These calculated values have been blurred a little, so none is exact.

The transition level ε(+1/0) measured down from the CBM for a vacant S site next to Re substituting for Mo in 2H-MoS2, according to approximate HSE06 hybrid DFT, is 1.40 eV.
The energy of segregation to the interface from within Si0.5Ge0.5 for the Cl interstitial at the interface between Si0.5Ge0.5 and the Si(001) substrate (1.69×10¹⁴/cm²) (remark: the alloy is an ordered stand-in), according to approximate r2SCAN meta-GGA, is about -0.01 eV.
The approximate r²SCAN+rVV10 data give the interfacial work of separation for monoclinic ditellurium pentoxide (001) on rhombohedral NaScO2(0001) as about 1.5 J/m2.
Density functional theory with approximate r2SCAN meta-GGA puts the free energy of grain boundary segregation for zinc in ruthenium at 750 K at about -0.39 eV.
The approximate r²SCAN with HSE06 band edges number for the n-type Schottky barrier of nickel monoaluminide/zinc oxide (0001) (remark: this method failed its lab check) is about -0.37 eV.
Property: barrier height for holes going from Ge to Ba3V2O8; system: Fd-3m Ge(110) on R-3m Ba3V2O8(01-12); approximate r²SCAN+rVV10 with HSE06 band edges value: 4.94 eV.
Approximate r²SCAN+rVV10 with HSE06 band edges n-type Schottky barrier for a film of copper(001) on scandium oxide (110): about 2.5 eV.
Checked the approximate r2SCAN meta-GGA barrier height for holes going from InAs to GaSb for the interface between InAs and the GaSb(001) substrate and got -0.13 eV.
